These calculated values have been blurred a little, so none is exact.

Approximate HSE06 | C-vacancy-assisted migration of C-site N in cubic C (No. 227, diamond-cubic, q = -1, unpaired electrons: 2) (remark: If the spin changes on the way, to 0 unpaired electrons, the barrier in r2SCAN could be as low as 5.76 eV; If the spin changes on the way, to 0 unpaired electrons, the barrier in HSE06 could be as low as 6.05 eV, or lower if opposite spins part) | three-dimensional migration energy | about 6.7 eV
Modelling Cl hopping between interstitial positions in trigonal Ge1 O2 (No. 152, α-quartz, q = -1) with approximate HSE06, one finds that the barrier to migration in the [0 0 1] direction is 0.43 eV.
As for O hopping between interstitial positions in hexagonal Mo1 S2 (No. 194, bulk 2H, q = 0), the migration barrier within the (0 0 1) plane with approximate HSE06 comes out at 1.53 eV.
Estimated barrier to migration in the [0 1 0] direction for vanadium hopping between interstitial positions in monoclinic Ga1 In1 O4 Zn1 (No. 10, ordered crystalline, q = +2, unpaired electrons: 3) (remark: In r2SCAN a form with the displaced host atom further from the guest, or the host further rearranged, lies up to 0.3 eV below the lowest compact form; At the lowest form or the saddle a carrier is only weakly bound, and spreads over much of the supercell) (approximate HSE06): about 1.16 eV.
Turning to Au hopping between interstitial positions in cubic C1 Si1 (No. 216, 3C, q = +1), the approximate HSE06 three-dimensional migration energy amounts to 2.18 eV.
Within approximate r²SCAN, the three-dimensional migration energy for Ni hopping between interstitial positions in cubic B1 N1 (No. 216, zinc-blende, q = +2, unpaired electrons: 2) comes to about 1.43 eV.
Density functional theory with approximate HSE06 puts the barrier to migration in the [0 0 1] direction for W hopping between interstitial positions in orthorhombic N2 O1 Si2 (No. 36, orthorhombic, q = +2, unpaired electrons: 2) (remark: If the spin changes on the way, to 4 unpaired electrons, the barrier in r2SCAN could be as low as 0.76 eV; If the spin changes on the way, to 4 unpaired electrons, the barrier in HSE06 could be as low as 0.77 eV) at 0.9 eV.
With approximate HSE06, the migration barrier within the (0 0 1) plane for W hopping between interstitial positions in rhombohedral F1 O1 Y1 (No. 166, rhombohedral, q = +2) (remark: In r2SCAN the search met a form with two or more host atoms on other elements' sites, 3.1 eV under the path's top) is 4.67 eV.
We report the approximate HSE06 barrier to migration in the [0 0 1] direction for Zr hopping between interstitial positions in tetragonal Hf1 O4 Si1 (No. 141, zircon-type, q = +4) as 1.34 eV.
With approximate r²SCAN, the three-dimensional migration energy for Si migration by the vacancy mechanism in Y2O3 (Ia-3, bixbyite, on Y's site, paired with a vacancy of Y, charge -2) is about 3.00 eV.
The table lists the approximate HSE06 three-dimensional migration energy for Sn migration by the interstitial mechanism in Si (Fd-3m, diamond-cubic, charge +2) as about 1.6 eV.
Result for O hopping between interstitial positions in cubic W (No. 229, bcc), approximate r²SCAN level, three-dimensional migration energy: 0.28 eV.
For a system consisting of vanadium hopping between interstitial positions in cubic In2 O3 (No. 206, bixbyite, q = +3, unpaired electrons: 2), the approximate r²SCAN three-dimensional migration energy is about 1.6 eV.
The approximate r²SCAN functional places the migration barrier within the (0 0 1) plane for Cu migration by the interstitial mechanism in BeO (P63mc, wurtzite, charge +1) at about 0.1 eV.
The approximate HSE06 number for the barrier to migration in the [0 0 1] direction of Cl migration by the interstitial mechanism in SnO2 (P42/mnm, rutile, charge +1) is 0.94 eV.
For F hopping between interstitial positions in cubic Se1 Zn1 (No. 216, zinc-blende, q = -1), the three-dimensional migration energy expected from approximate r²SCAN is 1.04 eV.
Within approximate HSE06, the barrier to migration in the [0 1 0] direction for Ga-vacancy-assisted migration of Ga-site Zr in monoclinic Ga2 O3 (No. 12, β-phase, q = -2) (remark: r2SCAN's barrier changed by -0.36 eV from the smaller supercell to the larger, so it may not be converged in the cell's size) comes to 2.5 eV.
